Learned estimates of DFT results for known or invented materials (not calculations)

compound  symmetry  system  method  E_surf [J/m2]
CaY4Au5  P4/mmm  (110) surface  ML-r²SCAN  0.98
MgAl₂SiN₄  P3m1  (0001)-oriented surface  ML-r²SCAN  2.21
Lu-Hf-W-Fe compound LuHf₂WFe₅  C222₁  (110)-oriented surface  ML-r²SCAN  2.34
YSb₁₅O₂₄  Pm  (100)-oriented surface  ML-r²SCAN  0.23